lanthanum zirconium magnesium oxynitride glass (Zr/(La+Zr+Mg) = 0.23, Mg/(La+Zr+Mg) = 0.09, N/(N+O) = 0.12) by ML-r²SCAN+rVV10 (remark: a learned potential made the glass) → Young's modulus E 88 GPa
Cd2SeS (P-4m2) by ML-r2SCAN meta-GGA → ε_s 9.6
β-Ga2O3/β-InGaO3 heterojunction (substrate: β-Al0.5In0.5GaO3(010)) by an ML model of a dielectric-dependent hybrid + spin-orbit coupling (remark: this method failed a lab check) → valence band step from the second layer to the first layer -0.15 eV
Sr3GaN3 (0001) covered by Nd2O2Se (0001) by ML-r²SCAN+rVV10 with HSE06 band edges (remark: 4f levels left out) → valence band step from the substrate to the film 0.13 eV
Cs3KAu2O (Cm, No. 8) by ML-r2SCAN meta-GGA → m_h 3.6 m_0
KB11H8N18 (P-4, No. 81) by ML-r²SCAN+rVV10 → m_h 2.58 m_0
amorphous Co28Y52Ta20 by ML-r2SCAN meta-GGA (remark: a learned potential made the glass) → ρ 7.13 g/cm³
CaAg3HfTa3O12 (R3c, No. 161) by ML-r2SCAN meta-GGA → heat of formation -2.62 eV atom⁻¹